Surrogate-model predictions

ML-HSE gives the Clᵢ–V_{Ga} complex in gallium nitride GaN a binding energy (positive if they attract) (v_Ga(-3) + Cl_i(+1) → v_Ga–Cl_i(-2)) of 4.17 eV. estimated HSE gives the Zn_{Zr}–Zn_{Zr} complex in monoclinic O₂Zr (P2₁/c, #14) a binding energy (positive if they attract) (Zn_Zr(0) + Zn_Zr(+1) → Zn_Zr–Zn_Zr(+1)) of 1.16 eV. estimated HSE gives the Hf_{Ga}–Cu_{Ga} complex in gallium phosphide GaP a binding energy (positive if they attract) (Cu_Ga(-2) + Hf_Ga(+1) → Cu_Ga–Hf_Ga(-1)) of 0.76 eV. ML-HSE gives Cd on Ga's site next to Hf on Ga's site in beta-Ga2O3 (C2/m) a binding energy (positive if they attract) (Cd_Ga(-1) + Hf_Ga(+1) → Cd_Ga–Hf_Ga(0)) of 0.53 eV. ML-HSE gives Na on Hf's site next to Sb on Zr's site in HfZrO4 (Pc) (an ordered alloy) a binding energy (positive if they attract) (Fermi level at mid-gap) of 0.74 eV. surrogate HSE gives the Nᵢ–Al_{Hf} complex in monoclinic HfO₂ a binding energy (positive if they attract) (Fermi level at the conduction band's bottom) of -0.15 eV. ML-predicted HSE predicts that the Liᵢ–Cᵢ complex in Si has a binding energy (positive if they attract) (C_i(-1) + Li_i(+1) + e⁻ → C_i–Li_i(-1)) of 1.3 eV. ML-estimated HSE gives the Bi_{Si}–B_{C} complex in 4H-CSi a binding energy (positive if they attract) (B_C(-1) + Bi_Si(-1) → B_C–Bi_Si(-2)) of -0.18 eV. surrogate HSE gives As on Al's site next to Cl on O's site in alpha-Al2O3 (R-3c) a binding energy (positive if they attract) (between neutral defects) of 3.19 eV. estimated HSE predicts that the Cᵢ–P_{Si} complex in low quartz (O₂Si) has a binding energy (positive if they attract) (Fermi level at mid-gap) of 0.7 eV.